# Learned estimates of DFT results for possibly hypothetical materials (not first-principles results)

a hexagonal InN(11-20)/cubic InP(110) stack was studied in ML-r2SCAN+rVV10 with HSE06 band edges, where its barrier height for holes going from InN to InP equals -0.5 eV.
Within ML-r2SCAN+rVV10, an orthorhombic Ti3B4(001)/Ca3MoO6(10-1) [P2_1/c] junction (remark: this method failed a lab check) is found to have a W_sep of 2.6 J m-2.
Rh2MoO6(110) surface (P4_2/mnm, #136) was studied in ML-r²SCAN, where its specific surface energy equals 1.2 J m-2.
Nb7Ti2Ga3 (P4_2/mmc, #131) was studied in ML-r²SCAN, where its enthalpy of formation equals -0.2 eV per atom.
CuZn(110) on TiO2(001) (brookite structure) was studied in ML-r2SCAN+rVV10 with HSE06 band edges, where its ΦBn equals 0.5 eV.
the interface of β-(Al0.125Ga0.875)2O3 with β-Al0.5In0.5GaO3, pseudomorphic on β-Ga2O3(010) was studied in an ML model of a dielectric-dependent hybrid + SOC (remark: this method failed a lab check), where its barrier height for holes going from β-Al0.25Ga1.75O3 to β-Al0.5In0.5GaO3 equals -0.2 eV.
Within ML-r2SCAN+rVV10, ScI3 (P2_1/c, #14) is found to have a predicted bandgap of 2.1 eV.
Ga8Bi3SbAs12 (C2/m, #12) was studied in ML-r2SCAN+rVV10, where its average linear thermal expansivity at T = 300 K equals 7 10⁻⁶/K.
Within an ML model of a dielectric-dependent hybrid + SOC, the interface of SrZr0.5Ti0.5O3 with LaGa0.5Sc0.5O3, pseudomorphic on SrZr0.5Hf0.5O3(001) (remark: this method failed a lab check) is found to have a barrier height for electrons going from SrZr0.5Ti0.5O3 to LaGa0.5Sc0.5O3 of 1.9 eV.
Within ML-HSE06+D3, LaI2H (Cmcm, #63) is found to have an enthalpy of formation of -1.4 eV per atom.
Within ML-r²SCAN, titanium-tantalum-boron metallic glass (42 at.% Ti, 37 at.% Ta and 21 at.% B) (remark: a learned potential made the glass) is found to have a density ρ of 9.7 g cm⁻³.
Within ML-r2SCAN+rVV10 with HSE06 band edges, Br on Se's site in CsAs2Se3 (Pnma) (in the growth that favours it most) (remark: further charges may be stable) is found to have a defect formation energy at mid-gap of 0.9 eV.
Within ML-GGA-PBEsol, Sc2AuZn(111) surface (Pmmn, #59) is found to have a vacuum work function of 3.4 eV.
Within ML-r2SCAN+rVV10, amorphous Sn46Ag10Te44 (remark: a learned potential made the glass) is found to have a formation energy of 0.0 eV per atom.
PtTi3O(221) surface (Pm-3m, #221) was studied in ML-GGA-PBEsol, where its specific surface energy equals 2.2 J m-2.
Co2C (Cmmm, #65) was studied in ML-HSE, where its predicted bandgap equals 0.0 eV.